A fitted model's guesses for real and hypothetical materials (not first-principles results):

Compound, Space group, Method, Result
CsKSc2Hg2O6, P-1, ML-r2SCAN+rVV10, predicted volumetric deformation potential of the energy gap -0.6 eV
orthorhombic Sc2Li2K2Si3Se6S4, Cmcm, ML-r2SCAN, ionic part of the relative permittivity 5